Estimates for ideal, clean interfaces

formula, theory, remark, result
CuAu(101) grown on cubic CdS(110), surrogate r²SCAN+rVV10, this method failed a lab check: work of separation, separation work 1.05 J m-2
NbSi₂(10-10) grown on NiB(111), surrogate r²SCAN+rVV10, -, separation work 3.33 J m-2
YNi₂(111) grown on SiO₂(101) [P4₁2₁2], surrogate r²SCAN+rVV10, this method failed a lab check: work of separation, separation work 3.52 J m-2
LaZn(100) grown on Ti₂AlN(0001), surrogate r²SCAN+rVV10, -, separation work 3.46 J m-2
Cu(100) grown on CdZnTe₂(100) [zincblende (110)], surrogate r²SCAN+rVV10, this method failed a lab check: work of separation, separation work 1.29 J m-2
TiGa₃(001) grown on HfSiO₄(101), surrogate r²SCAN+rVV10, this method failed a lab check: work of separation, separation work 1.55 J m-2
fcc Co(110) grown on Ti₃SiC₂(0001), surrogate r²SCAN+rVV10, -, separation work 5.32 J m-2
NbAs(001) grown on HgPo(110), surrogate r²SCAN+rVV10, -, separation work 2.62 J m-2
Y(0001) on Al2SiO5(001) (andalusite structure), surrogate r²SCAN+rVV10, this method failed a lab check: a work of adhesion's change between two substrates, ideal work of separation (W_sep) 2.2 J m-2
Au(111) on KMgF₃(110) (cubic perovskite type), surrogate r²SCAN+rVV10, this method failed a lab check: a work of adhesion's change between two substrates, ideal work of separation (W_sep) 0.42 J m-2
LaCuO₃(01-12) grown on Ni(100), surrogate r²SCAN+rVV10, -, separation work 3.76 J m-2
K(110) on ZrC(001) (rock salt structure), surrogate r²SCAN+rVV10, "this method has passed no lab check, and failed one on pairs that react", ideal work of separation (W_sep) 0.59 J m-2
MgAl₂O₄(111) grown on LaBO₃(011), surrogate r²SCAN+rVV10, -, separation work 2.8 J m-2
tetragonal YSi₂(001) grown on hexagonal Co(10-10), surrogate r²SCAN+rVV10, -, separation work 3.67 J m-2
YPt₂(110) grown on Cu(110), surrogate r²SCAN+rVV10, -, separation work 3.4 J m-2
RbI(110) grown on monoclinic BiVO₄(010), surrogate r²SCAN+rVV10, -, separation work 0.35 J m-2
PtSb(10-10) grown on Re(10-10), surrogate r²SCAN+rVV10, -, separation work 2.88 J m-2
ErSb(100) grown on AuSn(0001), surrogate r²SCAN+rVV10, -, separation work 1.46 J m-2
MnPt(101) grown on LiF(100), surrogate r²SCAN+rVV10, this method failed a lab check: work of separation, separation work 0.48 J m-2
I41/amd YSi2(001) on I4/mmm Pa(110), surrogate r²SCAN+rVV10, -, separation work 3.03 J m-2
CrB(021) grown on K₂SiF₆(111), surrogate r²SCAN+rVV10, this method failed a lab check: work of separation, separation work 0.17 J m-2
Y₅Si₃(10-10) grown on Cu(100), surrogate r²SCAN+rVV10, -, separation work 3.03 J m-2
Ir(001) on Si-terminated V₃Si(111) (A15 type), surrogate r²SCAN+rVV10, "this method has passed no lab check, and failed one on pairs that react", ideal work of separation (W_sep) 5.8 J m-2
P63/mmc Sm(0001) on I4/mcm CoSn2(100), surrogate r²SCAN+rVV10, -, separation work 2.47 J m-2
Pd₇Se₄(110) grown on BaCO₃(001), surrogate r²SCAN+rVV10, this method failed a lab check: work of separation, separation work 0.71 J m-2
Pa-3 PtAs2(110) on Fddd Sc2Te3(001), surrogate r²SCAN+rVV10, -, separation work 1.08 J m-2
Ni(001) on B-terminated ZrB₂(0001) (aluminium diboride type), surrogate r²SCAN+rVV10, "this method has passed no lab check, and failed one on pairs that react", ideal work of separation (W_sep) 5.54 J m-2
Pm-3m YPt3(111) on P41212 SiO2(101), surrogate r²SCAN+rVV10, this method failed a lab check: work of separation, separation work 2.49 J m-2
Lu₂WO₆(100) grown on ZnO(11-20), surrogate r²SCAN+rVV10, -, separation work 1.32 J m-2
W₅Si₃(101) grown on HfMo₂(111), surrogate r²SCAN+rVV10, -, separation work 5.33 J m-2
Ba(110) on ZrO2-ended BaZrO3(001) (cubic perovskite structure), surrogate r²SCAN+rVV10, this method failed a lab check: a work of adhesion's change between two substrates, ideal work of separation (W_sep) 1.25 J m-2
NiSb₂(010) grown on SrSn₂As₂(0001), surrogate r²SCAN+rVV10, -, separation work 0.56 J m-2